Crystal, Symmetry, Case, Method, Remark, Result
"glassy aluminum barium silicon hafnium oxynitride (Ba/(Al+Ba+Si+Hf) = 0.33, Si/(Al+Ba+Si+Hf) = 0.19, Hf/(Al+Ba+Si+Hf) = 0.04, N/(N+O) = 0.36)", -, -, ML-r²SCAN+rVV10, a learned potential made the glass, modulus of elasticity 86 GPa
Cr₂GdGe₂C, "P4/mmm, tetragonal", -, ML-r2SCAN, -, bulk modulus B 126 GPa
HgCd₂Mg₃Ba₃Sb₆, "Pnma, orthorhombic", "Mg-on-Cd antisite defect, in the growth regime where the defect forms most readily", ML-r²SCAN with HSE06 band edges, further charges may be stable, formation energy with the Fermi level at midgap -0.01 eV
ZnMgBi₂Te₅, "Cmc2₁, orthorhombic", Te vacancy defect, ML-r²SCAN+rVV10 with HSE06 band edges, further charges may be stable, transition level ε(+1/0) measured from the VBM 0.79 eV
InPaO4, C2/c, -, ML-r2SCAN, without LO-TO splitting, highest phonon wavenumber at q = 0 (without LO–TO splitting) 694 cm^-1
HgB₄As₂H₄Br₂, "C2/m, monoclinic", -, ML-r²SCAN+rVV10, -, hole effective mass 0.93 m0
Mg3HgSe4, P-43m, "Li on Hg's site, in the growth that favours it most", ML-r²SCAN+rVV10 with HSE06 band edges, further charges may be stable, formation energy with the Fermi level at midgap 0.45 eV
In₂CdTe₄, "P4̄2m, tetragonal", (311) surface plane, ML-r²SCAN+rVV10, -, ionisation energy 5.49 eV